Estimates for ideal, clean interfaces

formula; functional; remark; result
Cmcm YGe(001) on Pnma GeS(100); estimated r2SCAN+rVV10; this method failed a lab check: work of separation; work of separation (WoS) 0.9 J/m²
double perovskite Ca3WO6(010)/hexagonal WS2(0001) junction; estimated r2SCAN+rVV10; -; work of separation (WoS) 0.4 J/m²
hexagonal Pd2Si(0001)/1T-PtTe2(0001) junction; estimated r2SCAN+rVV10; -; work of separation (WoS) 1.3 J/m²
4H SiC(10-10)/tetragonal Ba3In2O6(001) junction; estimated r2SCAN+rVV10; -; work of separation (WoS) 1.5 J/m²
film of Sc(0001) on CaSnO3(001); estimated r2SCAN+rVV10; this method failed a lab check: a work of adhesion's change between two substrates; interfacial cleavage energy 5.1 J/m²
P21/m NbSe3(10-1) on I-42d AgInS2(101); estimated r2SCAN+rVV10; this method failed a lab check: work of separation; work of separation (WoS) 0.4 J/m²
Fm-3m LaTe(100) on P63/mmc Nd(0001); estimated r2SCAN+rVV10; -; work of separation (WoS) 1.1 J/m²
orthorhombic TiSi(110)/cubic BaZrO3(110) junction; estimated r2SCAN+rVV10; this method failed a lab check: work of separation; work of separation (WoS) 1.9 J/m²
monoclinic NbAs2(10-1)/hexagonal Pm(0001) junction; estimated r2SCAN+rVV10; -; work of separation (WoS) 2.7 J/m²
tetragonal CuAlS2(110)/tetragonal HfO2(100) junction; estimated r2SCAN+rVV10; -; work of separation (WoS) 1.9 J/m²
antifluorite Mg2Si(111)/orthorhombic PdS2(001) junction; estimated r2SCAN+rVV10; -; work of separation (WoS) 0.7 J/m²
film of V(110) on CoSi(001); estimated r2SCAN+rVV10; this method has passed no lab check, and failed one on pairs that react; interfacial cleavage energy 5 J/m²
film of K(110) on SnO2-terminated BaSnO3(001); estimated r2SCAN+rVV10; this method failed a lab check: a work of adhesion's change between two substrates; interfacial cleavage energy 1.7 J/m²
film of Ba(110) on CoSi(001); estimated r2SCAN+rVV10; this method has passed no lab check, and failed one on pairs that react; interfacial cleavage energy 2.2 J/m²
α-Ga(001)/triclinic HfZrO4(001) [baddeleyite (001)] junction; estimated r2SCAN+rVV10; this method failed a lab check: work of separation; work of separation (WoS) 0.9 J/m²
Fm-3m Ag(111) on Fd-3m Pd13Te3(111); estimated r2SCAN+rVV10; -; work of separation (WoS) 2.4 J/m²
tetragonal FePt(001)/tetragonal TiGa3(001) junction; estimated r2SCAN+rVV10; -; work of separation (WoS) 5.1 J/m²
film of Ni(001) on MoSi2(110); estimated r2SCAN+rVV10; this method has passed no lab check, and failed one on pairs that react; interfacial cleavage energy 4.6 J/m²
orthorhombic PtGe2(010)/rhombohedral PtTe(0001) junction; estimated r2SCAN+rVV10; -; work of separation (WoS) 0.8 J/m²
I41/amd MoB(001) on P63/mmc MoTe2(0001); estimated r2SCAN+rVV10; this method failed a lab check: work of separation; work of separation (WoS) 1.1 J/m²
C2/m Pt3Si(11-1) on Pnma LaGaO3(110); estimated r2SCAN+rVV10; this method failed a lab check: work of separation; work of separation (WoS) 1.5 J/m²
orthorhombic Cu2GeTe3(010)/cubic ErSb(100) junction; estimated r2SCAN+rVV10; -; work of separation (WoS) 0.7 J/m²
hexagonal PtSb(10-10)/tetragonal Si3Ge(210) [diamond structure (310)] junction; estimated r2SCAN+rVV10; this method failed a lab check: work of separation; work of separation (WoS) 2 J/m²
film of Re(0001) on TaN-terminated Ta2N(10−11); estimated r2SCAN+rVV10; this method has passed no lab check, and failed one on pairs that react; interfacial cleavage energy 3.7 J/m²
P4/nmm BiOCl(001) on P-43m Cu3TaSe4(100); estimated r2SCAN+rVV10; -; work of separation (WoS) 0.5 J/m²
Pnnm CuSe2(001) on P4/mbm Hf3Si2(111); estimated r2SCAN+rVV10; -; work of separation (WoS) 3.8 J/m²
I4/mmm Y2BiO2(001) on P-6m2 ZrTe(11-20); estimated r2SCAN+rVV10; -; work of separation (WoS) 1.6 J/m²
hexagonal Ti(10-10)/AlB2-type YSi2(10-10) junction; estimated r2SCAN+rVV10; -; work of separation (WoS) 3.5 J/m²
pyrite-type PdAs2(110)/cubic YZn(110) junction; estimated r2SCAN+rVV10; -; work of separation (WoS) 2.9 J/m²
Pm-3m LaMg(110) on I4/mmm Gd2BiO2(101); estimated r2SCAN+rVV10; -; work of separation (WoS) 1.8 J/m²
rhombohedral CuRhO2(01-12)/half-Heusler LiAlSi(100) junction; estimated r2SCAN+rVV10; -; work of separation (WoS) 2.7 J/m²
Pm-3m TbZn(110) on R-3c AlF3(11-20); estimated r2SCAN+rVV10; this method failed a lab check: work of separation; work of separation (WoS) 1.3 J/m²